# Machine-learning estimates for materials that may not exist

We ran ML-r2SCAN meta-GGA on Mg4Cr3Co3N5O5 (Pmmn, orthorhombic) and found that its Drude plasma energy ħΩ_p is 1.10 eV.

We ran ML-r2SCAN meta-GGA on FeAl2 (Cmcm, orthorhombic) and found that its Drude plasma energy ħΩ_p is 2.51 eV.

We ran ML-r2SCAN meta-GGA on SiSe (Fm-3m) and found that its Drude plasma energy ħΩ_p is 2.72 eV.

We ran ML-r2SCAN meta-GGA on Ni4Rh3Cu (I4/mmm, tetragonal) and found that its Drude plasma energy ħΩ_p is 5.09 eV.

When Ir5PdAl6 (Cmmm) is calculated with ML-r2SCAN meta-GGA, the Drude plasma energy ħΩ_p is 4.75 eV.

We ran ML-r2SCAN meta-GGA on NpFe2Si2 (I4/mmm, tetragonal) and found that its Drude plasma energy ħΩ_p is 2.74 eV.

When BaCo2SnSb (P4/nmm, tetragonal) is calculated with ML-r2SCAN meta-GGA, the Drude plasma energy ħΩ_p is 2.50 eV.

When Zr10Nb6Ga9Co5 (P6_3mc, hexagonal) is calculated with ML-r2SCAN meta-GGA, the Drude plasma energy ħΩ_p is 1.52 eV.